Ag3Ca3Sb2P (space group P-62m, No. 189) by ML-DFT-HSE06 => estimated VBM–CBM gap 0.07 eV
Tl (0001) deposited on BaO (001) (rock salt structure) by ML-r2SCAN+rVV10 with HSE06 band edges => Schottky barrier to the conduction band 1.44 eV
junction between AlN and In0.3125Al0.5Ga0.1875N, pseudomorphic on AlN(10−10) by ML-HSE06 + SOC (remark: this method failed a lab check) => valence band step from In0.3125Al0.5Ga0.1875N to AlN -0.94 eV
amorphous Ti85Al11Si4 oxide by ML-r2SCAN with HSE06's shift (remark: a learned potential made the glass; this method failed a lab check) => estimated E_g (Tauc) 4.05 eV
Al2AgLiTe4 (space group Pm, No. 6), Te-site N by ML-r2SCAN+rVV10 with HSE06 band edges (remark: further charges may be stable) => acceptor level (0/-1) above E_v 0.07 eV
amorphous Hf52Ge38Sc10 oxide by ML-r2SCAN+rVV10 (remark: a learned potential made the glass) => Young's modulus of elasticity 112 GPa
CaSr3O4(211) (space group Pm-3m, No. 221) by ML-DFT-r2SCAN => specific surface energy 0.95 J m-2
Ga2Ca3 (space group P4/mbm, No. 127) by ML-r2SCAN+rVV10 => bulk elastic modulus 36.1 GPa
amorphous Mg59Hf35Sr6 oxide by ML-r2SCAN+rVV10 (remark: a learned potential made the glass) => ρ 5.95 g/cc
KCs3Si6Ge2O18 (space group P2_1, No. 4) by ML-DFT-HSE06 => low-frequency dielectric constant 6.44
Tc2RhO6 (space group P4_2/mnm, No. 136) by ML-r2SCAN+U => low-frequency dielectric constant 21.5
La2Sm2S3O4 (space group Amm2) by ML-DFT-r2SCAN => electronic contribution to the dielectric constant from r2SCAN 5.26
PtLaSr2 (space group Pnma, No. 62) by ML-DFT-r2SCAN => ΔH_f -0.59 eV per atom
BaCaO2 (space group Cmcm), Ba migration by the vacancy mechanism, charge: 2, path: the easiest by ML-HSE06 on a learned potential's paths => diffusion barrier 1.27 eV
junction between LaScO3 and La0.5Bi0.5Al0.25Sc0.75O3, pseudomorphic on AgNbO3(001) by an ML model of a dielectric-dependent hybrid + SOC (remark: this method failed a lab check) => conduction band step from LaScO3 to La0.5Bi0.5Al0.25Sc0.75O3 -1.68 eV
amorphous As29Ge9Te49Se13 by an ML model of a learned potential => ρ 5.08 g/cc